Calculated results with some random noise added

wurtzite GaN, (Al_Ga + Cd_Ga) complex | approximate HSE06 | association energy (isolated defects minus complex) for (Al_Ga-Cd_Ga)^{0} from Al_Ga^{0} + Cd_Ga^{0}: 0.08 eV